According to ML-r²SCAN, monoclinic Al7CdFeCo2 (space group C2/m, no. 12) has a predicted Eg of 0.00 eV.
According to ML-r²SCAN, Y2Mn2C3 (space group C2/m) has a B0 of 131 GPa.
At the ML-r²SCAN level, trigonal In4Ga9Cu2Se3 (space group P-3m1, no. 164) shows a plasma frequency of 4.20 eV.
According to ML-r2SCAN+rVV10, Tl(0001) on Mg-ended KMgF3(001) (cubic perovskite structure) (remark: this method failed a lab check) has an interfacial work of separation of 0.34 J/m².
At the ML-r²SCAN level, the orthorhombic Na3AgO2(010) surface (space group Ibam, no. 72) shows a surface energy σ of 0.66 J/m².
According to ML-r2SCAN with HSE06's shift, amorphous (SiO2)0.667(B2O3)0.149(TiO2)0.184 (remark: a learned potential made the glass; this method failed a lab check) has a predicted optical band gap (Tauc) of 5.04 eV.
At the ML-r2SCAN+rVV10 level, the magnesium (0001)/monolayer h-BN junction shows an unrelaxed work of separation W_sep of 0.19 J/m².
At the ML-r2SCAN+rVV10 level, amorphous Ge58Te7S35 (at.%) (remark: a learned potential made the glass) shows a ρ of 4.24 g/cm3.
According to ML-r2SCAN+rVV10 with HSE06 band edges, Au(001) on Bi2O3(−101) (bismite structure) has an Ec − EF at the interface of 1.91 eV.
At the ML-r2SCAN+rVV10 level, P-3m1 MgCl2(0001) on I4/mcm AgAuF4(101) (remark: this method failed a lab check) shows an interfacial work of separation of 0.20 J/m².
At the ML-r²SCAN level, trigonal Sn2O (space group P312, no. 149) shows a plasma frequency of 3.83 eV.
At the ML-HSEsol level, GaIn31Sb16P16 (space group C2) shows a predicted Eg of 0.72 eV.
At the ML-r²SCAN level, a neutral vacant scandium site in MgZn2-type ScRu2 (under scandium-rich conditions) shows a formation enthalpy of 3.96 eV.
According to an ML model of the study of adsorption in HSE06 (starting from r2SCAN's structures), the orthorhombic NdNi5Si3(021) surface (space group Cmcm, no. 63) has a CO adsorption energy (HSE06) of -2.01 eV.
At the ML-r²SCAN level, a dilute S impurity in Au (gold) shows a ΔH_sol (elemental solute reference) of 1.44 eV.
According to ML-r2SCAN+rVV10 with HSE06 band edges, the NbRuSb (110) [F-43m]/alumina (01-12) [R-3c] heterojunction has a valence band offset Ev(NbRuSb) − Ev(Al2O3) of 3.95 eV.
At the ML-r²SCAN level, Fe80Zr12Co8 glass (at.%) (remark: a learned potential made the glass) shows a formation energy per atom of 0.07 eV atom⁻¹.
At the ML-r2SCAN+D3 level, amorphous Ga12As21Se67 (at.%) (remark: a learned potential made the glass) shows a formation energy per atom of -0.16 eV atom⁻¹.
At the ML-r2SCAN+rVV10 level, the rhodium ditelluride/monolayer tungsten disulfide junction shows an unrelaxed work of separation W_sep of 0.30 J/m².
At the ML-r2SCAN+rVV10 level, molybdenum disilicide (001) [I4/mmm] on a platinum silicide (011) [Pnma] substrate (remark: this method failed a lab check) shows an interfacial work of separation of 2.50 J/m².
According to ML-r2SCAN+rVV10, the (410) surface of C4H10N2O2 (space group Pnma) has a surface energy σ of 0.19 J/m².
At the ML-r²SCAN level, Ag2Au6Ge (space group Cmmm) shows a plasma frequency of 6.32 eV.
At the ML-r²SCAN level, tetragonal Cu2ZrO4 (space group I41/a, no. 88) shows an orientation-averaged linear expansion coefficient α(300 K) of 7.3 ppm/°C.
At the ML-r2SCAN+U+rVV10 level, triclinic V2Te2O7F2 (space group P-1, no. 2) (calculated at 300 K) shows a monoisotopic lattice thermal conductivity of 2.67 W/mK.